Surrogate-model predictions

Within ML-HSE, the Feᵢ-Mnᵢ complex in diamond cubic Si [Fd3̄m] is found to have a binding energy (positive if they attract) (Fermi level at the conduction band's bottom) of 0.57 eV.
The B_Zr-Ga_Zr complex in m-ZrO₂ was studied in ML-predicted HSE, where its binding energy (positive if they attract) (B_Zr(-3) + Ga_Zr(-1) → B_Zr–Ga_Zr(-4)) equals 0.13 eV.